Neural-network predictions for materials that may not exist (not simulated directly)

crystal & symmetry & theory & ħω_p [eV] \\
\hline
Zn6Ag3Ir16Pd8 & I-4m2 & ML-r²SCAN & 3.45 \\
Sr4Ga3Ge9Au8 & Cm & ML-r²SCAN & 3.53 \\
tetragonal Y$_{2}$Mg$_{14}$Sc$_{2}$Ga$_{2}$Ag & I-4m2 & ML-r²SCAN & 3.12 \\
monoclinic OGe$_{2}$ & C2/m & ML-r²SCAN & 2.80 \\
Sc6RuPt & Pm-3 & ML-r²SCAN & 1.98 \\
Hf9Os4B & P63/mmc & ML-r²SCAN & 1.70 \\
hexagonal Cr$_{4}$HgGaN$_{2}$ & P-6m2 & ML-r²SCAN & 2.21 \\
tetragonal Ba$_{2}$SrPt$_{2}$ & P4/mbm & ML-r²SCAN & 1.58 \\
orthorhombic SrNi$_{5}$As$_{3}$ & Cmcm & ML-r²SCAN & 2.50 \\
tetragonal LaMgCdSn$_{2}$ & I-4m2 & ML-r²SCAN & 4.17 \\
tetragonal Al$_{6}$SnBi & P4/mmm & ML-r²SCAN & 8.67 \\
ScNbN2 & R-3m & ML-r²SCAN & 6.34 \\